Estimates, from a fitted model

For each compound: ML-estimated Debye characteristic temperature [kelvin]; ML-estimated room-temperature thermal conductivity [W/(m K)]; ML-estimated modulus of compression [GPa]
NaMo2O6 371 3.80 64
NdGe2Pt2 213 14.4 140
SnSe3 182 1.53 27.1
Ru1.8Fe0.2CrGa 427 6.6 238
Zr4Hg2Se 233 3.45 110
HgSc2Se4 197 1.34 69
Cr0.61Mo0.39 531 85 206
Tm0.97Tb0.03As 294 4.50 87
SrGe2Ir2 282 26.8 97
LiGdSe2 236 1.81 42.5
Zn3Ge2Te6 182 1.84 33.3
Ga3Ni6Sn2Pt5 277 14.4 191
SrSnRh 227 15.9 55
tetragonal Fe6AlSi [No. 123] 461 15.6 149
Al2CLaNi2 417 21.6 127
CeIrPb 194 1.66 109
Er5Rh4Si14 393 12.7 131
CaMgSi0.3Ge0.7 423 2.15 53
YSn2Au5 157 21.7 104
SrMnO 351 3.36 74
NbTiTe 251 7.1 53
V2.97Ni0.03Ga 412 8.8 156
NbTi0.2Zr0.8 207 13.0 122
DyFe3Co4 361 39.5 143